ML-r2SCAN+rVV10 gives the (101̄1) surface of Ca₄As₂S (P3̄m1, No. 164) a valence band maximum below the vacuum level of 3.34 eV.
ML-r2SCAN predicts that the lanthanum ruthenium iridium arsenide LaRuIrAs₂ (Fmmm, No. 69) has an unscreened plasma frequency of 3.20 eV.
ML-r2SCAN+U+rVV10 gives the (100) surface of platinum vanadium oxide PtV₂O₆ (P1̄, No. 2) a valence band maximum below the vacuum level of 6.51 eV.
ML-r2SCAN predicts that TiNbPdCu intermetallic (P4mm, No. 99) has a bulk modulus of 172 GPa.